| Crystal | Theory | Remark | Predicted Tauc gap [eV] |
|---|---|---|---|
| glassy Sn0.45Si0.29In0.26O1.87 | ML-r2SCAN with HSE06's shift | a learned potential made the glass; this method failed a lab check | 2.9 |
| amorphous Si80Li20 oxide | ML-r2SCAN with HSE06's shift | a learned potential made the glass; this method failed a lab check | 7.2 |